# Properties predicted by machine learning for possibly hypothetical materials

crystal; functional; remark; formation energy relative to the pure elements [eV atom⁻¹]
TaY metallic glass (atomic ratio Ta:Y = 56:44); ML-DFT (r2SCAN); a learned potential made the glass; 0.28
a-AgTeS (atomic ratio Ag:Te:S = 5:88:7); ML-r²SCAN+rVV10; a learned potential made the glass; 0.12
a-Hf–Y–O (22.4 at.% Hf, 13.1 at.% Y and 64.5 at.% O); ML-r²SCAN+rVV10; a learned potential made the glass; -3.77
a-Hf–Zr–P–O (20.8 at.% Hf, 6.5 at.% Zr, 5.2 at.% P and 67.5 at.% O); ML-r²SCAN+rVV10; a learned potential made the glass; -3.51